Predictions of a model fitted to DFT for materials that may not exist (not calculations):

When RbFeSnSbTe₃Se₂ (No. 9) (at 300 kelvin) is calculated with ML-r²SCAN+rVV10, the heat capacity weighted anharmonic linewidth percent of frequency is 4.99. When BaSnGe₃O₉ (No. 188) (at 300 kelvin) is calculated with ML-r2SCAN, the heat capacity weighted anharmonic linewidth percent of frequency is 2.09. We ran ML-r2SCAN on YbAgS₂ (No. 166) (at 300 kelvin) and found that its heat capacity weighted anharmonic linewidth percent of frequency is 5.08. When KClO₄ (No. 62) (at 300 kelvin) is calculated with ML-r²SCAN+U, the heat capacity weighted anharmonic linewidth percent of frequency is 7.90. When Sn₃W(PO₄)₆ (No. 146) (at 300 kelvin) is calculated with ML-r2SCAN, the heat capacity weighted anharmonic linewidth percent of frequency is 4.62. We ran ML-r2SCAN on LaSiF7 (P21/c) (at 300 K) and found that its heat capacity weighted anharmonic linewidth percent of frequency is 3.49. When SrMgNi(VO₄)₂ (No. 2) (at 300 kelvin) is calculated with ML-r²SCAN+U, the heat capacity weighted anharmonic linewidth percent of frequency is 2.72. We ran ML-r²SCAN+rVV10 on CaAg2SnS4 (C2/m) (at 300 K) and found that its heat capacity weighted anharmonic linewidth percent of frequency is 7.59.